Within ML-r²SCAN+rVV10, the cubic TbHg(100)/cubic LuNiSb(110) interface (remark: this method failed a lab check) is found to have an interfacial work of separation of 2.36 J m-2.
Within ML-r²SCAN with HSE06 band edges, AlGaN₂(101̄0) contacted by Zr₂Pd (remark: this method failed a lab check) is found to have an n-type Schottky barrier height of 1.48 eV.
Within ML-r²SCAN+rVV10, Os(0001) on Al₂SiO₅(101) (andalusite structure) (remark: this method failed a lab check) is found to have an interfacial work of separation of 0.99 J m-2.
GePt8 (I4/mmm) was studied in ML-r²SCAN+rVV10, where its estimated bandgap equals 0.00 eV.
orthorhombic Fe₂Ir₅Ge(201) (Pbam, No. 55) was studied in ML-RPBE, where its H adsorption energy (RPBE) equals -0.52 eV.
monoclinic Cs₂Cd₃Br₈ (C2/m, No. 12) was studied in ML-r²SCAN+rVV10, where its effective mass of holes equals 5.5 m_0.
Within ML-r2SCAN, tetragonal Pd₃Mo (I4/mmm, No. 139) is found to have a mean linear CTE at room temperature of 10.3 ×10⁻⁶ K⁻¹.
A neutral vacancy on the O sublattice in tetragonal Pb₂ZrTiO₆ (I4mm, No. 107) (oxygen chemical potential at its upper limit) was studied in ML-r²SCAN+U, where its formation energy E_f equals 5.32 eV.